Surrogate-model predictions

Formula; Symmetry; Case; Method; Binding energy for Ta_Hf^{0} + Mn_i^{-} → (Ta_Hf–Mn_i)^{-} (positive means attraction) [eV]
monoclinic hafnia; P2_1/c; complex of a Mn interstitial defect and substitutional Ta on the Hf site; ML-predicted DFT-HSE06; 0.47